{"compound": "β-Ga2O3(001)–Zn interface", "method": "ML-r2SCAN with HSE06 band edges", "remark": "this method failed a lab check", "electron barrier [eV]": 0.69}
{"compound": "AlN(0001)–V3Pd interface", "method": "ML-r2SCAN with HSE06 band edges", "remark": "this method failed a lab check", "electron barrier [eV]": 2.59}
{"compound": "Ti3Au on GaP(001)", "method": "ML-r2SCAN with HSE06 band edges", "remark": "this method failed a lab check", "electron barrier [eV]": 1.06}
{"compound": "Si(110)–HfGa2 interface", "method": "ML-r2SCAN with HSE06 band edges", "remark": "this method failed a lab check", "electron barrier [eV]": 0.36}
{"compound": "4H-SiC(0001)–Ga interface", "method": "ML-r2SCAN with HSE06 band edges", "remark": "this method failed a lab check", "electron barrier [eV]": 1.35}
{"compound": "Ge(110)–AuGa interface", "method": "ML-r2SCAN with HSE06 band edges", "remark": "this method failed a lab check", "electron barrier [eV]": 0.70}
{"compound": "Ga2AsSb(001)–ZrNi2Ga interface", "method": "ML-r2SCAN with HSE06 band edges", "remark": "this method failed a lab check", "electron barrier [eV]": -0.02}
{"compound": "3C-SiC(001)–Pd2As interface", "method": "ML-r2SCAN with HSE06 band edges", "remark": "this method failed a lab check", "electron barrier [eV]": 0.67}